Surrogate-model predictions.

TiC on ZnO(10-10) was studied in ML-r²SCAN with HSE06 band edges (remark: this method failed a lab check), where its n-type Schottky barrier height equals -0.21 eV.

F-terminated diamond(100) covered by Ti3Sb was studied in ML-r²SCAN with HSE06 band edges (remark: this method failed a lab check), where its n-type Schottky barrier height equals 0.58 eV.

Within ML-r²SCAN with HSE06 band edges, gallium arsenide (100) covered by Ca2In (remark: this method failed a lab check) is found to have an n-type Schottky barrier height of 0.24 eV.

Within ML-r²SCAN with HSE06 band edges, gallium nitride (10-10) covered by Er3Si5 (remark: this method failed a lab check; 4f levels left out) is found to have an n-type Schottky barrier height of 0.66 eV.

Within ML-r²SCAN with HSE06 band edges, silicon(111) covered by dimolybdenum nitride, with segregated In (remark: this method failed a lab check) is found to have an n-type Schottky barrier height of 0.57 eV.

Within ML-r²SCAN with HSE06 band edges, SiGe(100) covered by Hf3Ge2 (remark: this method failed a lab check) is found to have an n-type Schottky barrier height of 0.53 eV.

TiCu2Al on O-terminated diamond(110) was studied in ML-r²SCAN with HSE06 band edges (remark: this method failed a lab check), where its n-type Schottky barrier height equals 3.33 eV.

6H-SiC(000-1) covered by Ti2AlC was studied in ML-r²SCAN with HSE06 band edges (remark: this method failed a lab check), where its n-type Schottky barrier height equals 0.29 eV.

Within ML-r²SCAN with HSE06 band edges, 6H-SiC(000-1) covered by Zr2Cu (remark: this method failed a lab check) is found to have an n-type Schottky barrier height of 1.03 eV.

Within ML-r²SCAN with HSE06 band edges, 4H-SiC(0001) covered by titanium monoboride (remark: this method failed a lab check) is found to have an n-type Schottky barrier height of 1.00 eV.

Within ML-r²SCAN with HSE06 band edges, FePt on Si(110) (remark: this method failed a lab check) is found to have an n-type Schottky barrier height of 0.63 eV.

K on GaN(000-1) was studied in ML-r²SCAN with HSE06 band edges (remark: this method failed a lab check), where its n-type Schottky barrier height equals 2.65 eV.

Within ML-r²SCAN with HSE06 band edges, cadmium telluride (001) covered by VNi2Ga (remark: this method failed a lab check) is found to have an n-type Schottky barrier height of 0.33 eV.

6H-SiC(0001) covered by hafnium trialuminide was studied in ML-r²SCAN with HSE06 band edges (remark: this method failed a lab check), where its n-type Schottky barrier height equals 0.91 eV.

Within ML-r²SCAN with HSE06 band edges, zinc sulfide (001) covered by Pt3Zn (remark: this method failed a lab check) is found to have an n-type Schottky barrier height of 1.61 eV.

Within ML-r²SCAN with HSE06 band edges, silicon(110) covered by lutetium diboride, with segregated Sr (remark: this method failed a lab check) is found to have an n-type Schottky barrier height of 0.46 eV.

InGaAs2(001) covered by niobium monoxide was studied in ML-r²SCAN with HSE06 band edges (remark: this method failed a lab check), where its n-type Schottky barrier height equals -0.05 eV.

Within ML-r²SCAN with HSE06 band edges, α-Ga2O3(0001) covered by RhSn (remark: this method failed a lab check) is found to have an n-type Schottky barrier height of 1.55 eV.

Within ML-r²SCAN with HSE06 band edges, silicon(110) covered by AuGa (remark: this method failed a lab check) is found to have an n-type Schottky barrier height of 0.73 eV.

RuSb on SiGe(001) was studied in ML-r²SCAN with HSE06 band edges (remark: this method failed a lab check), where its n-type Schottky barrier height equals 0.74 eV.

Within ML-r²SCAN with HSE06 band edges, SiGe(100) covered by copper diselenide (remark: this method failed a lab check) is found to have an n-type Schottky barrier height of 0.48 eV.

Within ML-r²SCAN with HSE06 band edges, AlGaN2(000-1) covered by Y5Ge3 (remark: this method failed a lab check) is found to have an n-type Schottky barrier height of 1.98 eV.

Within ML-r²SCAN with HSE06 band edges, gallium arsenide (100) covered by HfZn2 (remark: this method failed a lab check) is found to have an n-type Schottky barrier height of 0.52 eV.

H-terminated diamond(100) covered by scandium monoselenide was studied in ML-r²SCAN with HSE06 band edges (remark: this method failed a lab check), where its n-type Schottky barrier height equals 4.82 eV.